Estimates, from a fitted model

Each compound, then its ML-estimated fundamental band gap [eV]
PbSi0.8Ti0.2As2O8 (space group #15) is 3.69
Cs2LiYF6 (space group #225) is 10.41
SrYSiH is 0.78
P2Mo0.9W0.1O7 is 2.01
Na7PS6 is 3.11
CdGa0.25In0.75AsS is 1.25
LiCdCuPb2F9 is 3.64
K2Tl3AgSe6 is 1.32
Pb0.91Cd0.09I2 (space group #186) is 2.43
ScH13Se7Cl2 is 2.71
Cr2Co2PdO6 is 1.77
CuFPbSe is 1.61
GdLi3O8P2 is 7.23
Sr3CoTeNO10 is 2.64
SmScS3 is 1.98
PPb2I3Se2 is 1.85
Rb6Zn2H3Cl3O5 is 4.98
DyCaCuS3 (space group Pnma) is 2.48
As0.55P1.45Cd3 is 0.37
AgEuS2O8 is 2.63
Tl2PtSe2 is 0.58
AgH4C2S2As3 is 2.12
Y0.6Er1.4Ti2O7 (space group Fd-3m) is 3.60
In0.02Ga0.98As is 1.38